Calculated results with some random noise added

With approximate HSE06, we obtain for Al on Hf's site next to Mg on Hf's site in HfO2 (space group Pca21) (remark: the host may rearrange around Al_Hf–Mg_Hf(0); the host may rearrange around Mg_Hf(0)) a binding energy (> 0 is attractive) for (Al_Hf-Mg_Hf)⁰ formed from Al_Hf⁰ + Mg_Hf⁰ of 0.99 eV.